Calculated results with some random noise added

monoclinic ZrHfO4 [Pc, #7], Ga–Mg defect pair (GaHf–MgHf), chemically ordered alloy by approximate hybrid DFT (HSE06) (remark: the host may rearrange around Ga_Hf–Mg_Hf(+1); the host may rearrange around Ga_Hf–Mg_Hf(0)) => (0/+) level's depth below the conduction band minimum 5.17 eV